formula, space group, case, method, remark, result
BaSi₆ on a CdTe(110) substrate, -, -, ML-r2SCAN with HSE06 band edges, this method failed a lab check, n-type barrier height -0.03 eV
Ti₂GeC, P6₃/mmc, (11-20) facet, ML-r2SCAN meta-GGA, -, E_vac − E_F 3.28 eV
"F-43m InP(111)B on P-3m1 Tm2O2S(0001), fit 2", -, -, ML-r2SCAN+rVV10 with HSE06 band edges, 4f levels left out, valence band offset of InP with respect to Tm₂O₂S 1.04 eV
ZnInGaO4, R3m, N on O's site, ML-DD-RSH-CAM, further charges may be stable, trap level E_t − E_v (+/0) 1.23 eV
CoSn₄Bi, C2/c, (11-1) facet, ML-r2SCAN meta-GGA, -, surface formation energy 0.39 J m-2
C₄H₁₄F₂NO₈Sm, P2₁, -, ML-r2SCAN+rVV10, -, effective mass of holes 12.4 m0
BaCa₂MgSi₂O₈, P-3, "holmium-on-calcium substitution (Ho_Ca), at the chemical potential limit most favorable to the defect", ML-r2SCAN with HSE06 band edges, further charges may be stable, formation energy with the Fermi level at midgap -0.51 eV
ErGa3 on GaN(10-10), -, -, ML-r2SCAN meta-GGA, -, areal energy density of the interface 0.68 J m-2
Ca₂Be₄SiP₅, I-4, "(100) facet, from the bulk band edges", ML-r2SCAN meta-GGA, -, E_vac − E_VBM 4.27 eV
AgMg2Zn2Ge2, P-62m, -, ML-r2SCAN meta-GGA, -, intraband plasma frequency 4.89 eV
Mn₂NiRhN, P4/mmm, -, ML-r2SCAN meta-GGA, -, intraband plasma frequency 3.33 eV
"B-H glass (41 at.% H, balance B, density 1.771 g/cm³)", -, -, ML-r2SCAN+rVV10, a learned potential made the glass, formation energy per atom 0.07 eV/atom
Ni(001) on BaO(110) (rock salt structure), -, -, ML-r2SCAN+rVV10, this method failed a lab check, interfacial cleavage energy 1.55 J m-2
Li₂H₆Se₂O₉, P-1, -, ML-HSE06 hybrid DFT, -, predicted band gap E_g 6.37 eV
monolayer α-In2Se3 (octahedral In down) on PdTe2, -, -, ML-r2SCAN+rVV10 with HSE06 band edges, this method failed a lab check, n-type barrier height -0.30 eV
Tl(0001) on LiAlO2(100) (γ-LiAlO2 structure), -, -, ML-r2SCAN+rVV10 with HSE06 band edges, -, n-type barrier height 2.02 eV